Estimated by a model fitted to DFT

Task: estimate the ML-r²SCAN+rVV10 result for Sr$_{2}$GeSe$_{4}$(010) grown on MgF$_{2}$(100).
Answer: work of separation 0.45 J/m²

Q: What does ML-r²SCAN+rVV10 give for Cmcm SrSn(001) on I4/mcm Co2B(101)?
A: The work of separation is 2.11 J/m².

Task: estimate the ML-r²SCAN+rVV10 result for Ga$_{2}$AsP(112) [zincblende (110)] grown on Ga$_{2}$Se$_{3}$(010).
Answer: work of separation 1.32 J/m²

Q: What does ML-r²SCAN+rVV10 give for InSe(0001) (P6$_{3}$/mmc) grown on GaS(0001)?
A: The work of separation is 0.21 J/m².

Q: What does ML-r²SCAN+rVV10 give for SrPd$_{5}$(0001) grown on Ta$_{2}$AlC(0001)?
A: The work of separation is 5.63 J/m².

Q: What does ML-r²SCAN+rVV10 give for YPd$_{3}$(111) grown on Ca(111)?
A: The work of separation is 2.21 J/m².

Q: What does ML-r²SCAN+rVV10 give for CoGe(001) grown on AlB$_{2}$(10$\bar{1}$2)?
A: The work of separation is 3.48 J/m².

Task: estimate the ML-r²SCAN+rVV10 result for Pd$_{4}$Se(100) grown on ScAl$_{3}$N$_{4}$(010) [wurtzite (11-20)] (remark: this method failed a lab check: work of separation).
Answer: work of separation 2.47 J/m²

Task: estimate the ML-r²SCAN+rVV10 result for NiSb(10$\bar{1}$1) grown on PbS(100) (remark: this method failed a lab check: work of separation).
Answer: work of separation 1.29 J/m²

Task: estimate the ML-r²SCAN+rVV10 result for BPO$_{4}$(100) grown on SrAu$_{2}$O$_{4}$(112).
Answer: work of separation 1.62 J/m²

Q: What does ML-r²SCAN+rVV10 give for Pm-3m TiRu(111) on P6/mmm ScB2(10-11)?
A: The work of separation is 3.63 J/m².

Task: estimate the ML-r²SCAN+rVV10 result for Ca$_{2}$Si(001) grown on ZnWO$_{4}$(010).
Answer: work of separation 1.33 J/m²

Q: What does ML-r²SCAN+rVV10 give for Ru$_{2}$Si(010) grown on LaPd$_{3}$(110)?
A: The work of separation is 3.49 J/m².

Task: estimate the ML-r²SCAN+rVV10 result for Ir(111) grown on LiCl(100) (remark: this method failed a lab check: work of separation).
Answer: work of separation 0.49 J/m²

Task: estimate the ML-r²SCAN+rVV10 result for Pna21 CdP2(100) on P-4m2 AlGaAs2(100) [zincblende (110)].
Answer: work of separation 1.05 J/m²

Q: What does ML-r²SCAN+rVV10 give for Pm-3m Pd3Sn(100) on R-3m NaYS2(0001) (remark: this method failed a lab check: work of separation)?
A: The work of separation is 0.64 J/m².

Task: estimate the ML-r²SCAN+rVV10 result for Pd(111) grown on Zr$_{2}$Se(100).
Answer: work of separation 3.22 J/m²

Q: What does ML-r²SCAN+rVV10 give for Sr(0001) grown on NdCuS$_{2}$(001) (remark: this method failed a lab check: work of separation)?
A: The work of separation is 1.34 J/m².

Task: estimate the ML-r²SCAN+rVV10 result for KCl(110) with a La(111) overlayer (remark: this method failed a lab check: a work of adhesion's change between two substrates).
Answer: work of separation 0.66 J/m²

Task: estimate the ML-r²SCAN+rVV10 result for P-3m1 Sc2C(01-11) on P42/mnm IrO2(110).
Answer: work of separation 6.43 J/m²

Q: What does ML-r²SCAN+rVV10 give for orthorhombic perovskite BaTiO$_{3}$(010) grown on BiPO$_{4}$(10$\bar{1}$0)?
A: The work of separation is 1.09 J/m².

Task: estimate the ML-r²SCAN+rVV10 result for Ti-terminated Ti$_{2}$AlN(0001) with a Cd(0001) overlayer (remark: this method has passed no lab check, and failed one on pairs that react).
Answer: work of separation 3.05 J/m²

Task: estimate the ML-r²SCAN+rVV10 result for PrPt$_{2}$(111) grown on InSe(0001) (P6$_{3}$/mmc) (remark: this method failed a lab check: work of separation).
Answer: work of separation 1.25 J/m²

Q: What does ML-r²SCAN+rVV10 give for Cs(110) grown on CsBr(110) (remark: this method failed a lab check: work of separation)?
A: The work of separation is 0.23 J/m².

Q: What does ML-r²SCAN+rVV10 give for WB(112) with a Pt(111) overlayer (remark: this method has passed no lab check, and failed one on pairs that react)?
A: The work of separation is 4.35 J/m².

Task: estimate the ML-r²SCAN+rVV10 result for TiSe$_{2}$(0001) grown on TiSi$_{2}$(010) (Cmcm).
Answer: work of separation 1.56 J/m²

Q: What does ML-r²SCAN+rVV10 give for Au(110) grown on InAs(110) (remark: this method failed a lab check: work of separation)?
A: The work of separation is 1.42 J/m².

Task: estimate the ML-r²SCAN+rVV10 result for Cmcm NbB(010) on Fm-3m InTe(111).
Answer: work of separation 2.7 J/m²

Q: What does ML-r²SCAN+rVV10 give for CdTe(100) grown on TiO$_{2}$(100) (P4$_{2}$/mnm)?
A: The work of separation is 0.38 J/m².

Task: estimate the ML-r²SCAN+rVV10 result for PbSe(111) grown on AgCuS(001).
Answer: work of separation 0.45 J/m²

Task: estimate the ML-r²SCAN+rVV10 result for Be(0001) grown on Ti(10$\bar{1}$0).
Answer: work of separation 3.86 J/m²

Q: What does ML-r²SCAN+rVV10 give for Hf$_{2}$Si(101) grown on YN(100) (remark: this method failed a lab check: work of separation)?
A: The work of separation is 1.47 J/m².